These calculated values have been blurred a little, so none is exact

A pair made of a lutetium atom occupying a hafnium lattice site and a silicon atom occupying a hafnium lattice site in monoclinic HfO₂ was studied in approximate HSE06 hybrid DFT, where its binding energy of the complex (Lu_Hf (q = -1) + Si_Hf (q = +1) → (Lu_Hf–Si_Hf) (q = 0), > 0 is attractive) equals 0.32 eV.